Compound; Symmetry; Method; Bulk modulus [GPa]
La₂Y₄Se₂S₆O; Ibam, orthorhombic; ML-r²SCAN+rVV10; 80
Co₃S₄O₂F₃; Pm, monoclinic; ML-r²SCAN+U; 64